Predictions of a model fitted to DFT for known or invented materials (not calculations).

compound	symmetry	system	method	diffusion barrier [eV]
ordered Mg0.5Cd0.5As2	P2221, no. 17	V_Mg migration, path: the easiest	ML-r2SCAN on a learned potential's paths	1.03